Estimates from a network trained on simulations (not calculations):

Calculations on Be2SnSiAs4 in I-4 with ML-r2SCAN shifted to the HSE06 gap yield a birefringence at 589 nm of 0.12.

With ML-r2SCAN meta-GGA, we obtain for K2Ba3LiPO10 in P-1 an ionic permittivity of 11.

With ML-r2SCAN meta-GGA, we obtain for CdBe13 in Fm-3c an interband ε2 (1.25 eV) of 27.

Calculations on Nd12Re5S15 in P-62m with ML-r2SCAN meta-GGA yield a unscreened plasma energy of free electrons of 1.2 eV.

With ML-r2SCAN meta-GGA, we obtain for MgNi2Si in Cmcm a permittivity at 633 nm (ε1) of -5.

Calculations on Ni2RhTaO6 in I4/m with ML-r2SCAN meta-GGA yield a density of 7.9 g/cm³.

With ML-r2SCAN+rVV10 and r2SCAN, we obtain for Cd6Sn10As19P3 in P3m1 a largest thickness coupling k2 of 0.3 %.

With ML-r2SCAN+rVV10 and r2SCAN, we obtain for AlPSe2S2 in C2 a largest longitudinal g of 49 mV m/N.

With ML-r2SCAN+rVV10, we obtain for TiTc (110) [Pm-3m]/Rh (110) [Fm-3m] a contact potential of 0.1 eV.

Calculations on CaHfTeO6 in P-31c (at 300 K) with ML-r2SCAN meta-GGA yield a lattice thermal diffusivity of 2.8 mm²/s.

Calculations on Sn3GeTe8 in I-43m with ML-r2SCAN+rVV10 yield a vibrational free energy (600 K) of -252 meV/atom.

Calculations on Hf2Rh5As in P1 with ML-r2SCAN meta-GGA yield a reflectance (550 nm) of 51 %.

Calculations on MgTm2Fe in P4mm with ML-r2SCAN meta-GGA yield a unscreened plasma energy of free electrons of 3.3 eV.

With ML-r2SCAN+rVV10, we obtain for Cs2Cd3GeMo6As12 in R3m a reflectance (650 nm) of 38 %.

Calculations on Mg2Hg4Pd2Pt in Ibca with ML-r2SCAN meta-GGA yield an interband ε2 (0.5 eV) of 77.

With ML-HSE06 + SOC, we obtain for the AlP0.5625As0.4375/Al0.375In0.625As interface (substrate: GaAs(110)) an estimated first layer's gap of 2.0 eV.

With ML-r2SCAN+rVV10, we obtain for CsPbAgCl6 in P-31c a distance to the next valence band of 0.00 eV.

Calculations on MgFeLaO4 in Imma with ML-r2SCAN+U shifted to the HSE06 gap yield a refractive index at 589 nm (along c) of 2.1.

Calculations on Pd2Ga3 in P3m1 with ML-r2SCAN meta-GGA yield an elastic constant (C11) of 179 GPa.

With ML-r2SCAN+rVV10, we obtain for AgGa5S8 in P-4 a hydrostatic bulk modulus of 44 GPa.

Calculations on ScTi4N4 in I4/m with ML-r2SCAN meta-GGA yield a wavelength (dip in reflectance) of 553 nm.

Calculations on NaSb2S2O3 in P21/c (at 300 K) with ML-r2SCAN meta-GGA yield a frequency below which heat is carried (90%) of 134 cm-1.

Calculations on Ba2AgZn4In3 in P-4m2 with ML-r2SCAN meta-GGA yield a sunlight absorbed by an opaque piece of 37 %.

With ML-r2SCAN meta-GGA, we obtain for Y4SnSeS2 in P2/m a bulk over shear modulus of 1.7.

Calculations on amorphous Zr50Cu50 oxide with ML-r2SCAN with HSE06's shift (remark: a learned potential made the glass; this method failed a lab check) yield a refractive index at 633 nm of 2.18.

Calculations on Ba2BiRuO6 in P4mm with ML-r2SCAN meta-GGA yield a largest spin moment within a sphere of 1.4 μB.

Calculations on Rb2Ag3Tl in Pmma with ML-r2SCAN meta-GGA yield a permittivity at 633 nm (ε2) of 17.

Calculations on La3NiAlO7 in P63 with ML-r2SCAN and HSE06 yield a birefringence of 0.02.

With ML-r2SCAN meta-GGA, we obtain for Sr2Ca3Sn2As in Immm a resistivity times mean free path along best axis of 29 ×10⁻¹⁶ Ω m².

Calculations on Ca4RhPd in F-43m with ML-r2SCAN meta-GGA yield a states at Fermi level of 0.53 per eV per atom.

Calculations on a (1 0 3)-oriented Ba2Fe3As2O2 surface in I4/mmm with ML-r2SCAN meta-GGA yield a tensile surface stress averaged over directions of 0.4 N/m.

Calculations on Al2Zn3B3Sb3F36 in I4/m with ML-r2SCAN shifted to the HSE06 gap yield a refractive index at long wavelengths of 1.40.